Estimates for ideal, clean interfaces

AgMg(110) on MoO2(−101) (tugarinovite structure) / ML-r2SCAN+rVV10 (remark: this method has passed no lab check, and failed one on pairs that react) / separation work 1.76 J/m²
Ta(110) deposited on W₂B(101) / ML-r2SCAN+rVV10 (remark: this method has passed no lab check, and failed one on pairs that react) / separation work 5.8 J/m²
I4/mcm Mo₅Ge₃(101)/R3̄m B₁₃C₂(0001) stack / ML-r2SCAN+rVV10 / ideal work of separation (W_sep) 3.85 J/m²
R-3c Zr3O(10-11) on Pna21 CdP2(100) / ML-r2SCAN+rVV10 (remark: this method failed a lab check: work of separation) / ideal work of separation (W_sep) 2.24 J/m²
Pm3̄m Ni₃Ge(111)/Fm3̄m SrCl₂(111) stack / ML-r2SCAN+rVV10 (remark: this method failed a lab check: work of separation) / ideal work of separation (W_sep) 0.55 J/m²
Pnma Cd₂GeAs₄(100)/Pmn2₁ Cu₂CdSiS₄(010) stack / ML-r2SCAN+rVV10 / ideal work of separation (W_sep) 0.62 J/m²
Pm-3m HfIr3(111) on Pm-3m PaIr3(100) / ML-r2SCAN+rVV10 / ideal work of separation (W_sep) 5.08 J/m²
I4/mmm Y₂BiO₂(001)/Fm3̄m LiF(100) stack / ML-r2SCAN+rVV10 (remark: this method failed a lab check: work of separation) / ideal work of separation (W_sep) 0.84 J/m²
Fm3̄m Co(111)/Fm3̄m HfB₁₂(100) stack / ML-r2SCAN+rVV10 / ideal work of separation (W_sep) 4.63 J/m²
Y(0001) deposited on NiSi₂(111) / ML-r2SCAN+rVV10 (remark: this method has passed no lab check, and failed one on pairs that react) / separation work 3.03 J/m²
Fm3̄m Na₂O(111)/F4̄3m ZnS(111)A stack / ML-r2SCAN+rVV10 / ideal work of separation (W_sep) 1.08 J/m²
Fm3̄m Ir(110)/Pnma LaAsTe(001) stack / ML-r2SCAN+rVV10 (remark: this method failed a lab check: work of separation) / ideal work of separation (W_sep) 2.67 J/m²